According to ML-r2SCAN, K2Sr6Ta3Mo2Rh17 (P4/nmm, tetragonal) has a shear modulus of elasticity of 27.7 GPa. According to ML-r2SCAN+rVV10, La28Y10ScTe39 (Pma2, orthorhombic) has a shear modulus of elasticity of 28.6 GPa. At the ML-HSE06 level, SbO2 (C2/m) shows a clamped-ion dielectric permittivity ε(∞) of 4.64. According to ML-r2SCAN, InBi2O4Cl (P4/mmm, tetragonal) (remark: without LO-TO splitting) has a highest Γ-point phonon frequency of 565 1/cm. According to ML-r2SCAN, Sr2ZrO4 (P4_2/ncm, tetragonal) (remark: without LO-TO splitting) has a highest Γ-point phonon frequency of 763 1/cm. At the ML-r2SCAN+rVV10 level, a-Se0.73Nb0.2As0.07 (remark: a learned potential made the glass) shows a mass per unit volume of 4.54 g/cm³. According to ML-r2SCAN, the (010) surface of TaNbB2 (Pmn21) has a surface energy of 3.61 J m⁻². According to ML-r2SCAN, Ba2Sr3O5 (P-1, triclinic) has an electron effective mass of 0.59 m_0. At the ML-r2SCAN+rVV10 with HSE06 band edges level, a film of hexagonal BN(0001) on apatite Ca5P3O12F(11-20) shows a valence band discontinuity ΔEv (positive if higher in BN) of 0.77 eV. According to ML-r2SCAN, Th6O (R-3) has a shear modulus of elasticity of 33.4 GPa. According to ML-HSE06, Al4Bi2O9 (P1, triclinic) has a clamped-ion dielectric permittivity ε(∞) of 3.80. According to ML-r2SCAN, the (01-12) Hf2La2N surface (P-3m1, trigonal) has a surface energy of 1.03 J m⁻².